## hexagonal SrTaO3F in No. 189
ML-r2SCAN results
formation energy from the elements: -3.46 eV per atom

## Ir3V on amorphous HfO2
ML-r2SCAN results
remark: a learned potential made the glass
unrelaxed W_sep: 2.40 J/m2

## orthorhombic (SeF3)(BF4) in No. 62
ML-r2SCAN results
ε_elec from r2SCAN: 2.13

## triclinic Mg6ZnHgSe8 in No. 1
ML-r2SCAN+rVV10 results
static dielectric constant ε0: 8.3

## a-SiB0.389 (density 2.195 g/cm³)
ML-r2SCAN+rVV10 results
remark: a learned potential made the glass
ΔEf: 0.33 eV per atom

## rhombohedral Ga4Ru3 in No. 166
ML-r2SCAN, quasi-harmonic to first order results
average linear CTE at room temperature (r2SCAN): 9.6 ×10⁻⁶ K⁻¹

## monoclinic TiSi2O6 in No. 12, (13-2) slab
ML-RPBE results
adsorption energy of atomic hydrogen at the GGA-RPBE level: -0.05 eV

## RbNaMnO2 in Cccm
ML-r2SCAN+U results
valence-band hole effective mass: 12.7 m_0

## junction between K0.5Na0.5NbO3 and LaAlO3, strained to Na0.5Ag0.5TaO3 (001)
an ML model of a dielectric-dependent hybrid + spin-orbit coupling results
remark: this method failed a lab check
ΔEv (K0.5Na0.5NbO3 relative to LaAlO3): -0.04 eV

## orthorhombic SrPtAl in No. 57
ML-r2SCAN results
room-temperature resistivity: 29.3 μΩ-cm

## Fe32Si40AgRu7 in C2/m
ML-r2SCAN results
modulus of rigidity (G): 130 GPa

## single-layer ZrNCl/Sb(0001) interface
ML-r2SCAN+rVV10 results
unrelaxed work of adhesion: 0.20 J/m2

## SeMn2Sb2 in P-3m1
ML-r2SCAN+rVV10 results
remark: without LO-TO splitting
highest-frequency Γ mode without LO–TO splitting: 209 cm⁻¹

## tetragonal Sr3Ti2O7 in No. 139, Sr interstitial, in the growth that favours it most
ML-r2SCAN with HSE06 band edges results
remark: further charges may be stable
energy of defect formation with the Fermi level at the gap centre: 0.20 eV

## monoclinic RbTlBiF6 in No. 14
ML-PBE0 results
estimated electronic band gap: 4.13 eV

## orthorhombic KSrPdTaO6 in No. 58, (101) slab
ML-r2SCAN+rVV10 results
surface energy γ: 1.52 J/m2

## monoclinic C13H8CuF3N2Se in No. 12
ML-HSE06 results
estimated electronic band gap: 2.10 eV

## two-layer NbNiTe5
ML-r2SCAN+rVV10 results
remark: this method failed a lab check
work of separation: 0.351 J/m2

## orthorhombic MoCoP in No. 62, (013) slab
ML-RPBE results
adsorption energy of atomic nitrogen at the GGA-RPBE level: -0.61 eV

## amorphous Si59Mg41 oxynitride with 37% N
ML-r2SCAN results
remark: a learned potential made the glass
formation energy E_f: -2.19 eV per atom

## rhombohedral Mg2InGa3O8 in No. 166, Cl interstitial
an ML model of the study of a defect (r2SCAN, against HSE06's band edges) results
remark: further charges may be stable
E_form (mid-gap Fermi level, growth conditions favoring the defect): 5.39 eV

## Pt(111) [Fm-3m]/MgSe(100) [Fm-3m] interface
ML-r2SCAN+rVV10 results
remark: this method failed a lab check
work of separation: 1.48 J/m2

## amorphous In16Ge4Te75S5
ML-r2SCAN+rVV10 results
remark: a learned potential made the glass
mass density ρm: 5.64 g/cm3

## tetragonal Sc2VO4(AsO4) in No. 119, at 300 K
ML-r2SCAN results
phonon thermal conductivity of the isotopically pure crystal: 4.6 W/m·K

## triclinic C15H10IFO in No. 2
ML-r2SCAN+rVV10 results
average electron effective mass: 5.8 m_0

## orthorhombic magnesium silicon diphosphide (MgSiP2) in No. 33, Li on the Mg site, in the growth that favours it most
ML-r2SCAN with HSE06 band edges results
remark: further charges may be stable
energy of defect formation with the Fermi level at the gap centre: 0.38 eV

## single-layer SnSe/CoSi2(110) interface
ML-r2SCAN+rVV10 with HSE06 band edges results
remark: this method failed a lab check
n-type Schottky barrier: 0.90 eV

## Ga(010) coating on ReB2(11−20) (rhenium diboride type)
ML-r2SCAN+rVV10 results
remark: this method failed a lab check
work of separation: 3.27 J/m2

## Ti(0001) coating on LiTaO3(10−10) (lithium niobate type)
ML-r2SCAN+rVV10 results
remark: this method failed a lab check
work of separation: 2.68 J/m2

## Na2Te(111) [Fm-3m] grown on OsP2(010) [Pnnm]
ML-r2SCAN+rVV10 with HSE06 band edges results
ΔEv (Na2Te relative to OsP2): 0.02 eV

## Li3Mg4Al3 in P63/mmc
ML-r2SCAN results
formation energy from the elements: -0.06 eV per atom

## hexagonal AgHg2InTe4 in No. 194
ML-HSE06 results
estimated electronic band gap: 0.00 eV